Estimated by a model fitted to DFT

According to ML-predicted r2SCAN+rVV10, P6/mmm ScB2(11-20) on P42/mnm CrO2(100) has a work of separation of 3.4 J/m². According to ML-predicted r2SCAN+rVV10, Pm-3m SrTiO3(100) on F-43m TiPtGe(100) has a work of separation of 1.5 J/m². According to ML-predicted r2SCAN+rVV10, trigonal InSiTe3 (0001) on hexagonal Ba4Ta2O9 (0001) has a work of separation of 0.4 J/m². At the ML-predicted r2SCAN+rVV10 level, face-centered cubic Pt (110) on cubic Tl2PtCl6 (110) (remark: this method failed a lab check: work of separation) shows a work of separation of 1.1 J/m². According to ML-predicted r2SCAN+rVV10, Fm-3m K2Se(111) on Fm-3m Li2S(111) has a work of separation of 0.3 J/m². At the ML-predicted r2SCAN+rVV10 level, orthorhombic Ta5B6 (010) on orthorhombic RuSb2 (101) (remark: this method failed a lab check: work of separation) shows a work of separation of 2.8 J/m². At the ML-predicted r2SCAN+rVV10 level, monoclinic Ir4Si5 (001) on hexagonal Ti3Se4 (11-20) shows a work of separation of 1.2 J/m². At the ML-predicted r2SCAN+rVV10 level, CuZn (110) deposited on TiO2 (001) (anatase structure) (remark: this method failed a lab check: a work of adhesion's change between two substrates) shows a work of separation of 0.8 J/m². At the ML-predicted r2SCAN+rVV10 level, CaF2-type NiSi2 (111) on cubic BaO (100) (remark: this method failed a lab check: work of separation) shows a work of separation of 1.1 J/m². According to ML-predicted r2SCAN+rVV10, monoclinic Ni5Ge3 (110) on hexagonal InN (11-20) (remark: this method failed a lab check: work of separation) has a work of separation of 2.4 J/m². According to ML-predicted r2SCAN+rVV10, cubic TiIr3 (100) on tetragonal HfSiS (001) has a work of separation of 2.5 J/m². At the ML-predicted r2SCAN+rVV10 level, cubic Laves phase ZrW2 (110) on tetragonal WO3 (001) (remark: this method failed a lab check: work of separation) shows a work of separation of 2.6 J/m². At the ML-predicted r2SCAN+rVV10 level, monoclinic Cu6Sn5 (110) on L12 ScRh3 (110) shows a work of separation of 3.6 J/m². At the ML-predicted r2SCAN+rVV10 level, cubic Laves phase ZrW2 (111) on cubic YIr2 (111) shows a work of separation of 6.2 J/m². At the ML-predicted r2SCAN+rVV10 level, Pm-3m TbZn(100) on Pbcn W2C(111) shows a work of separation of 4.1 J/m². According to ML-predicted r2SCAN+rVV10, hexagonal YB2 (10-11) on rhombohedral BaTiF6 (11-20) (remark: this method failed a lab check: work of separation) has a work of separation of 1 J/m². According to ML-predicted r2SCAN+rVV10, P63/mcm Hf5Si3(10-10) on R3c BiAlO3(11-20) (remark: this method failed a lab check: work of separation) has a work of separation of 4.1 J/m². According to ML-predicted r2SCAN+rVV10, L12 ThRh3 (111) on NaCl-type PaN (111) has a work of separation of 4.7 J/m². At the ML-predicted r2SCAN+rVV10 level, P4/mmm TiAl(110) on P4/nmm LaOBr(001) (remark: this method failed a lab check: work of separation) shows a work of separation of 0.7 J/m². At the ML-predicted r2SCAN+rVV10 level, hexagonal SrPd5 (0001) on B2 NdZn (111) shows a work of separation of 4 J/m². At the ML-predicted r2SCAN+rVV10 level, F-43m BN(110) on R-3m Bi2Se3(0001) shows a work of separation of 0.3 J/m². At the ML-predicted r2SCAN+rVV10 level, cubic Mo3Ga (110) on monoclinic ZrTe3 (001) shows a work of separation of 2.4 J/m². At the ML-predicted r2SCAN+rVV10 level, hexagonal Re (0001) on cubic CoSi2 (111) shows a work of separation of 4.4 J/m². According to ML-predicted r2SCAN+rVV10, trigonal Co2AlSi2 (0001) on monoclinic Ga2Se3 (010) (remark: this method failed a lab check: work of separation) has a work of separation of 0.8 J/m².